Properties predicted by machine learning for real and hypothetical materials (not calculations)

## ordered ZnTe0.5S0.5 [#33]
ML-r2SCAN+rVV10 results
bulk modulus: 64 GPa

## TiO2(101) [P42/mnm] on a Cu2ZnSiTe4(001) [I-42m] substrate
ML-r2SCAN+rVV10 with HSE06 band edges results
valence offset (film less substrate): -2.77 eV

## IrFe2Ge(111) surface [#216]
ML-DFT (r2SCAN) results
adsorption energy of COOH by r2SCAN: -1.45 eV

## As2SeS2 [#12]
ML-r2SCAN+rVV10 results
bulk modulus: 25.8 GPa

## P63/mmc Zr(0001) on I4/mmm Cs2HgO2(110), fit 2
ML-r2SCAN+rVV10 with HSE06 band edges results
remark: this method failed a lab check
electron barrier: 0.65 eV

## AgScThCa2BaTe7 [#1]
ML-r2SCAN and r2SCAN+rVV10 results
static dielectric constant: 16.9

## largely disordered Be3W on amorphous HfO2 with 4.5 O/nm² between them
ML-DFT (r2SCAN) results
remark: a learned potential made the glass
unrelaxed work of separation: 3.50 J/m²

## ordered RaHf0.125Zr0.875O3 [#139]
ML-hybrid DFT (HSE06) results
electronic permittivity: 4.29